According to ML-r2SCAN+rVV10 with HSE06 band edges, Mo5Si3 (101) on AlAs (110) (remark: this method failed a lab check) has a barrier height ΦBn of 0.77 eV.
At the ML-r2SCAN+rVV10 with HSE06 band edges level, Mo2C (101) on Sc2O3 (100) (remark: this method failed a lab check) shows a barrier height ΦBn of 1.54 eV.